compound & space group & system & method & specific surface energy [J/m2] \\
\hline
Nd3TlN & Pm-3m & (111) surface & ML-r2SCAN+rVV10 & 1.44 \\
rhombohedral NaSmO$_{2}$ & R$\bar{3}$m & (0001) surface & ML-r2SCAN & 0.75 \\